Estimates, from a fitted model

Columns: ML-estimated formation enthalpy [eV/at.]; ML-estimated Debye temperature [kelvin]; ML-estimated Vickers hardness H_V [gigapascals]
Br10Dy3Rb: -2.2 130 0.73
BrGdSe: -2.1 180 1.6
Li2Ti3O7: -3.1 650 6.7
F6GaSb: -2.6 270 2.8
Al3N2: -1.2 790 12
BaO6 (Fddd): -0.8 220 1.7
AsCd2HS5: -0.39 210 1.8
Cu6Er2O18W3: -2.0 370 6.8
CoErNb: -0.19 240 5.1
ClNi (Cmcm): -0.67 230 1.5
Si2SnTi: -0.35 430 6.0
LaN2: -1.0 390 8
Co2.4Ga0.6O4: -1.5 530 12
LuO3Ru (Pnma): -2.5 390 13
LuI4: -1.3 110 0.61
Ba3I2O5W: -2.7 190 2.6